Estimates, from a fitted model

Columns: ML-estimated lattice parameter a [angstroms]; ML-estimated formation enthalpy [eV/atom]
LuPt4Au (space group F-43m), 6.9, -0.63
CuW2.92Nb0.08Cl7 (space group No. 201), 11.2, -0.91
Sr0.07Pb0.93Se (space group No. 225), 6.3, -0.59
AuZn5C8 (space group No. 112), 6.8, 0.27
YbBiN2 (space group No. 225), 4.05, -0.69
La0.96Pr0.04Br2.25I0.75 (space group P63/m), 9.5, -2.23
B2Te1.6Se1.4 (space group No. 166), 7.2, -0.05
Al0.9Mg0.03Sn0.0021Zn0.0679 (space group Fm-3m), 9.2, -0.06
AgSbTe1.02Se0.98 (space group Fm-3m), 4.65, -0.17
CeCoSb (space group F-43m), 6.07, -0.80
InSbF6 (space group No. 148), 7.5, -2.39
Al0.41In0.59CuSe2 (space group No. 122), 5.77, -0.63
ZrRu4P12 (space group Im-3), 8.0, -0.64
MgRe2O6 (space group No. 136), 4.64, -2.00
Mn2BaO4 (space group Fd-3m), 7.5, -2.43
BMn4V3O12 (space group No. 204), 9.2, -2.36
Li2EuGeO4 (space group No. 121), 5.47, -2.55
EuTm2BrO4 (space group No. 123), 3.99, -3.56
GdGa20Co2 (space group No. 227), 11.5, -0.23
Rb8SnO6 (space group No. 148), 9.9, -1.52
MgTi4(NiO4)3 (space group No. 204), 5.76, -2.66
MnAs3Cs4S6N (space group No. 146), 12.3, -0.85
Sr3CdS4 (space group No. 225), 7.3, -2.00
Sc3Nb (space group No. 194), 4.11, -0.08
SnSbIr (space group No. 216), 6.8, -0.43
La3ZnInS7 (space group No. 173), 10.1, -1.87
NaPrEuH2O2 (space group No. 139), 3.92, -2.01
Co2.8Fe0.2Sn2S2 (space group No. 166), 5.54, -0.37
SbF2 (space group P63/mmc), 6.9, -2.03
KSr2CaCu2O7 (space group P4/mmm), 4.13, -2.01
YMgPd (space group No. 189), 7.6, -0.68
Gd0.05Ce2.95GaN (space group No. 221), 5.30, -0.96